melt-quenched amorphous In2O3–ZnO–SnO2–Ga2O3 (37.8 mol% In2O3, 26.7 mol% ZnO, 25.2 mol% SnO2, 10.4 mol% Ga2O3) by ML-r2SCAN+rVV10 (remark: a learned potential made the glass) -> modulus of elasticity in tension 111 GPa
amorphous Nb51Cu49 oxide by ML-r2SCAN+rVV10 (remark: a learned potential made the glass) -> modulus of elasticity in tension 73 GPa
melt-quenched amorphous SiO2–La2O3 (69.3 mol% SiO2, 30.7 mol% La2O3) by ML-r2SCAN+rVV10 (remark: a learned potential made the glass) -> modulus of elasticity in tension 76 GPa
melt-quenched amorphous In2O3–ZnO–TiO2–Ga2O3 (23.5 mol% In2O3, 43.1 mol% ZnO, 26.1 mol% TiO2, 7.2 mol% Ga2O3) by ML-r2SCAN+rVV10 (remark: a learned potential made the glass) -> modulus of elasticity in tension 105 GPa